# Properties predicted by machine learning (not first-principles results)

With ML-r2SCAN+rVV10, we obtain for a ZrSiSe contact to 1L-WS2 an ideal work of separation (unrelaxed) of 0.30 J/m^2. Calculations on BaSrCu2S2F2 [P4mm] with ML-DFT-r2SCAN yield a hole mass of 1.43 m_0. Calculations on the (12-32) surface of Pd2P2O7 [R-3c] (from the bulk band edges) with ML-DFT-HSE06 yield a VBM depth below vacuum of 8.18 eV. Calculations on a (110)-oriented Zn2Pt2In surface [P4/mbm] with ML-DFT-r2SCAN yield a surface energy γ of 1.12 J/m^2. Calculations on InAs (001) with a Sc3Si5 overlayer with ML-DFT-r2SCAN yield an interface energy E_int of 0.21 J/m^2. With ML-r2SCAN with HSE06 band edges, we obtain for YSi on diamond(110) (remark: this method failed a lab check) an n-type SBH of 4.22 eV. With ML-DFT-r2SCAN, we obtain for Al5SbSi2Te4 [C2/m] an electron effective mass of 0.49 m_0. With ML-r2SCAN with hybrid band edges, we obtain for a film of a-HfO1.22N0.52 on Ge (remark: a learned potential made the glass; this method failed a lab check) a CBO (insulator − the semiconductor) of 1.96 eV.